Rough figures, taken from calculations and perturbed at random

alpha-aluminum(III) oxide [R-3c], aluminum-site silicon adjacent to aluminum-site zinc / approximate DFT-HSE06 / association energy for Si_Al[+1] + Zn_Al[0] → (Si_Al–Zn_Al)[+1] (energy released on pairing) -0.02 eV
hafnium(IV) oxide (HfO2) [Pca2_1], oxygen-site fluorine adjacent to the oxygen vacancy / approximate DFT-HSE06 / association energy for F_O[-1] + V_O[-2] → (F_O–V_O)[-3] (energy released on pairing) 1.19 eV